ML-r²SCAN+rVV10 with HSE06 band edges gives 1L-WSi2N4 supported on AuAl2(111) (remark: this method failed a lab check) an electron injection barrier of 0.97 eV.

ML-r²SCAN+rVV10 with HSE06 band edges gives 1L-SnO supported on Mg(0001) (remark: this method failed a lab check) an electron injection barrier of 1.48 eV.

ML-r²SCAN+rVV10 with HSE06 band edges gives 1L-MoS2 supported on RuAl(110) (remark: this method failed a lab check) an electron injection barrier of 0.79 eV.

ML-r²SCAN+rVV10 with HSE06 band edges gives 1L-SnS supported on Rh(111) (remark: this method failed a lab check) an electron injection barrier of 0.78 eV.

ML-r²SCAN+rVV10 with HSE06 band edges gives 1L-WSe2 supported on NbSe2 (remark: this method failed a lab check) an electron injection barrier of 1.85 eV.

ML-r²SCAN+rVV10 with HSE06 band edges gives monolayer SnO on Cu(100) (remark: this method failed a lab check) an electron injection barrier of 1.59 eV.

ML-r²SCAN+rVV10 with HSE06 band edges gives 1L-antimonene supported on Cu(111) (remark: this method failed a lab check) an electron injection barrier of 0.69 eV.

ML-r²SCAN+rVV10 with HSE06 band edges gives 1L-GaS supported on Mg(10-10) (remark: this method failed a lab check) an electron injection barrier of 0.35 eV.

ML-r²SCAN+rVV10 with HSE06 band edges predicts that 1L-antimonene supported on Bi(0001) (remark: this method failed a lab check) has an electron injection barrier of 0.56 eV.

ML-r²SCAN+rVV10 with HSE06 band edges predicts that 1L-ZrS2 supported on ZrTe2 (remark: this method failed a lab check) has an electron injection barrier of 0.27 eV.

ML-r²SCAN+rVV10 with HSE06 band edges predicts that monolayer MoSe2 on Mo(110) (remark: this method failed a lab check) has an electron injection barrier of 0.76 eV.

ML-r²SCAN+rVV10 with HSE06 band edges gives monolayer TiS3 on Au(111) (remark: this method failed a lab check) an electron injection barrier of 0.28 eV.